Compound; Method; Remark; Static k value
Ti0.64Al0.36O1.82 glass; ML-r2SCAN; a learned potential made the glass; 20.9